Learned estimates of DFT results for known or invented materials.

We ran ML-r2SCAN+U shifted to the HSE06 gap on CrSe2IO8 (space group C2/m) and found that its photon energy at which the direct absorption coefficient reaches 10 μm⁻¹ is 4.27 eV.
We ran ML-r2SCAN+U on Li2Mn3(HTaO3)4 (space group R-3m, No. 166) (at 300 K) and found that its isochoric volumetric heat capacity is 2.62 MJ/(m³ K).
When BaHf7Pd8Au8 (space group P-3, No. 147) is calculated with ML-r2SCAN meta-GGA, the bulk modulus is 134 GPa.
We ran ML-r2SCAN meta-GGA on Sr2Ga2Si (space group C2/m, No. 12) and found that its imaginary dielectric function ε2 (interband only) at 2 eV is 15.2.
We ran ML-r2SCAN+U and HSE06 on Zn2FeRuO6 (space group R3, No. 146) and found that its refractive index (RI) is 2.63.
When Ta3Al2Li (space group P4_132, No. 213) is calculated with ML-r2SCAN+rVV10, the cohesion energy is 5.91 eV atom⁻¹.
We ran ML-r2SCAN+U on Ba4Sr6V5Fe5O30 (space group I-4) and found that its pressure coefficient of the band gap dE_g/dP is -6 meV/GPa.
When Sr21La7Y2Al2O33 (space group P4/mmm, No. 123) is calculated with ML-r2SCAN meta-GGA, the worst-axis resistivity scaling figure of merit ρ0 × λ is 119 ×10⁻¹⁶ Ω m².